Surrogate-model predictions

{"compound": "hexagonal GaN", "system": "pair made of F in an interstitial position and vanadium in an interstitial position", "method": "ML-HSE06 hybrid DFT", "remark": "shallow levels aren't counted", "(+/0) thermodynamic transition level above the valence band edge [eV]": 2.56}
{"compound": "rhombohedral LaAlO3", "space_group": "R-3c", "system": "single Mn atom replacing Al paired with substitutional Ta on the Al site at nearest-neighbour distance", "method": "surrogate HSE06", "remark": "shallow levels aren't counted", "transition level above valence band (+4/+3) [eV]": 0.47}
{"compound": "zinc-blende InP", "system": "O at a P site next to the P vacancy", "method": "surrogate HSE06", "remark": "shallow levels aren't counted", "ε(+2/0) above the valence band maximum [eV]": 0.74}
{"compound": "tetragonal rutile SnO2", "system": "C_O substitution paired with a H atom at an interstitial site", "method": "ML-HSE06", "remark": "shallow levels aren't counted", "ε(+5/+3) − E_V [eV]": 0.97}
{"compound": "bulk hexagonal BN", "system": "complex of F substituting for N and substitutional Y on the B sublattice", "method": "ML-estimated HSE06", "remark": "shallow levels aren't counted", "ε(-1/-2) above the valence band maximum [eV]": 5.03}
{"compound": "zinc-blende SiGe", "system": "nearest-neighbour pair of a single Se atom replacing Ge and the Sc-on-Ge substitution, an ordered alloy", "method": "surrogate HSE06", "remark": "shallow levels aren't counted", "thermodynamic 0/-1 level above the valence band [eV]": 0.99}
{"compound": "4H-SiC", "system": "O interstitial beside Sc on the Si site", "method": "ML-HSE06", "remark": "shallow levels aren't counted", "transition level above valence band (-1/-3) [eV]": 2.93}
{"compound": "β-Si3N4", "system": "complex of Ge replacing a Si atom and a La_Si substitution", "method": "estimated HSE06", "remark": "shallow levels aren't counted", "0/-1 level, VBM-referenced [eV]": 1.34}
{"compound": "C", "space_group": "Fd-3m", "system": "Ga_C-H_i complex", "method": "ML-estimated HSE06", "remark": "shallow levels aren't counted", "transition level above valence band (0/-1) [eV]": 4.29}
{"compound": "zircon, ZrSiO4", "system": "substitutional fluorine on the oxygen sublattice next to a Nb_Si substitution", "method": "estimated HSE06", "remark": "shallow levels aren't counted", "+1/0 thermodynamic level (from VBM) [eV]": 4.8}
{"compound": "θ-Al2O3", "space_group": "C2/m", "system": "gallium at an oxygen site paired with interstitial carbon", "method": "ML-predicted HSE06", "remark": "shallow levels aren't counted", "transition level above valence band (+4/+3) [eV]": 0.83}
{"compound": "2H-WSe2", "space_group": "P63/mmc", "system": "nearest-neighbor pair of a K atom occupying a W site and a F atom occupying a Se site", "method": "ML-predicted HSE06", "remark": "shallow levels aren't counted", "transition level above valence band (-1/-2) [eV]": 0.81}
{"compound": "ferroelectric orthorhombic HfO2", "system": "V_Hf-O_i pair", "method": "estimated HSE06", "remark": "shallow levels aren't counted", "location of ε(+2/0) above the valence band edge [eV]": 1.09}
{"compound": "wurtzite ZnO", "system": "substitutional Cu on the Zn sublattice beside substitutional C on the Zn sublattice", "method": "estimated HSE06", "remark": "shallow levels aren't counted", "transition level above valence band (+2/+1) [eV]": 1.82}
{"compound": "monoclinic Ga2O3", "system": "Cu_i defect with Mg at a site normally held by Ga as its nearest neighbour", "method": "surrogate HSE06", "remark": "shallow levels aren't counted", "ε(+1/0) referenced to the valence band edge [eV]": 2.38}
{"compound": "HfZrO4", "space_group": "Pc", "system": "B on Hf's site next to Sc on Zr's site, an ordered alloy", "method": "estimated HSE06", "remark": "shallow levels aren't counted", "0/-2 ionization level above the VBM [eV]": 1.48}